ML estimates (not simulated directly):

AlGaN₂ (0001)–TaPd₂ interface by ML-r2SCAN with HSE06 band edges (remark: this method failed a lab check) => Schottky barrier height for electrons 1.40 eV
ErS on InGaAs2(110) by ML-r2SCAN with HSE06 band edges (remark: this method failed a lab check; 4f levels left out) => Schottky barrier height for electrons -0.06 eV